Compound & Functional & Result \\
\hline
R-3m TlBiS2(0001) on Fd-3m ZnGa2O4(100) & ML-r2SCAN+rVV10 with HSE06 band edges & valence-band edge of TlBiS$_2$ above that of ZnGa$_2$O$_4$ 3.48 eV \\
orthorhombic Sr$_2$Sn(001) with a monoclinic InTaO$_4$(010) overlayer, fit 2 & ML-r2SCAN+rVV10 with HSE06 band edges & valence-band edge of InTaO$_4$ above that of Sr$_2$Sn -4.15 eV \\
cubic BaSnO$_3$(100) with a TiO$_2$(101) (I4$_1$/amd) overlayer & ML-r2SCAN+rVV10 with HSE06 band edges & valence-band edge of TiO$_2$ above that of BaSnO$_3$ -0.52 eV \\
tetragonal Th$_2$N$_2$Te(102) with a zinc-blende AlSb(110) overlayer & ML-r2SCAN+rVV10 with HSE06 band edges & valence-band edge of AlSb above that of Th$_2$N$_2$Te 0.51 eV \\
hexagonal MoTe$_2$(0001) with a rhombohedral KLaO$_2$(0001) overlayer & ML-r2SCAN+rVV10 with HSE06 band edges & valence-band edge of KLaO$_2$ above that of MoTe$_2$ 0.24 eV \\
monoclinic Ba$_3$As$_{14}$(010) with a cubic BeS(110) overlayer & ML-r2SCAN+rVV10 with HSE06 band edges & valence-band edge of BeS above that of Ba$_3$As$_{14}$ -1.33 eV \\
sulvanite-type Cu$_3$VSe$_4$(100) with a trigonal CaI$_2$(0001) overlayer & ML-r2SCAN+rVV10 with HSE06 band edges & valence-band edge of CaI$_2$ above that of Cu$_3$VSe$_4$ -2.20 eV \\
orthorhombic Sr$_2$Nb$_2$O$_7$(010) with an orthorhombic LaYO$_3$(100) overlayer & ML-r2SCAN+rVV10 with HSE06 band edges & valence-band edge of LaYO$_3$ above that of Sr$_2$Nb$_2$O$_7$ 1.12 eV \\
tetragonal Si$_3$Ge(112) [diamond structure (110)] with a cubic KCl(110) overlayer & ML-r2SCAN+rVV10 with HSE06 band edges & valence-band edge of KCl above that of Si$_3$Ge -4.33 eV \\
R-3m SrZrN2(10-14) on Pnma SnSe(100) & ML-r2SCAN+rVV10 with HSE06 band edges & valence-band edge of SrZrN$_2$ above that of SnSe -0.37 eV \\
hexagonal WS$_2$(0001) with a rhombohedral InGaZnO$_4$(11-20) overlayer & ML-r2SCAN+rVV10 with HSE06 band edges & valence-band edge of InGaZnO$_4$ above that of WS$_2$ -1.28 eV \\
cubic KBr(100) with a rocksaline MgMoN$_2$(10-10) overlayer & ML-r2SCAN+rVV10 with HSE06 band edges & valence-band edge of MgMoN$_2$ above that of KBr 4.29 eV \\
Sc$_2$Si$_2$S$_7$(010) (C2/m) with an olivine-type BeAl$_2$O$_4$(101) overlayer & ML-r2SCAN+rVV10 with HSE06 band edges & valence-band edge of BeAl$_2$O$_4$ above that of Sc$_2$Si$_2$S$_7$ -2.51 eV \\
α-Mg$_3$Sb$_2$(10-11) with a half-Heusler TaRuSb(100) overlayer & ML-r2SCAN+rVV10 with HSE06 band edges & valence-band edge of TaRuSb above that of Mg$_3$Sb$_2$ -0.25 eV \\
orthorhombic BaNb$_2$O$_6$(021) with a cubic PbTiO$_3$(110) overlayer, fit 3 & ML-r2SCAN+rVV10 with HSE06 band edges & valence-band edge of PbTiO$_3$ above that of BaNb$_2$O$_6$ 1.35 eV \\
cubic PtP$_2$(110) with an orthorhombic P(010) overlayer & ML-r2SCAN+rVV10 with HSE06 band edges & valence-band edge of P above that of PtP$_2$ 0.84 eV \\
P21/c TaON(100) on Fm-3m MgS(100), fit 2 & ML-r2SCAN+rVV10 with HSE06 band edges & valence-band edge of TaON above that of MgS -0.90 eV \\
orthorhombic Li$_2$PdO$_2$(011) with a tetragonal BaTiO$_3$(210) overlayer & ML-r2SCAN+rVV10 with HSE06 band edges & valence-band edge of BaTiO$_3$ above that of Li$_2$PdO$_2$ -0.73 eV \\
P-3m1 CaMg2N2(10-11) on I4/mmm Sr4P2O(001) & ML-r2SCAN+rVV10 with HSE06 band edges & valence-band edge of CaMg$_2$N$_2$ above that of Sr$_4$P$_2$O -0.16 eV \\
rhombohedral AlF$_3$(10-14) with an orthorhombic LaScO$_3$(001) overlayer & ML-r2SCAN+rVV10 with HSE06 band edges & valence-band edge of LaScO$_3$ above that of AlF$_3$ 3.68 eV \\
tetragonal Si$_3$Ge(110) [diamond structure (100)] with a tetragonal AuI(001) overlayer & ML-r2SCAN+rVV10 with HSE06 band edges & valence-band edge of AuI above that of Si$_3$Ge -0.28 eV \\
loellingite FeAs$_2$(101) with a tetragonal GeO$_2$(100) overlayer & ML-r2SCAN+rVV10 with HSE06 band edges & valence-band edge of GeO$_2$ above that of FeAs$_2$ -2.96 eV \\
cubic C(100) with a monoclinic MnPS$_3$(001) overlayer & ML-r2SCAN+rVV10 with HSE06 band edges & valence-band edge of MnPS$_3$ above that of C -0.27 eV \\
tetragonal ZrO$_2$(001) with a trigonal GeO$_2$(01-11) overlayer & ML-r2SCAN+rVV10 with HSE06 band edges & valence-band edge of GeO$_2$ above that of ZrO$_2$ -0.38 eV \\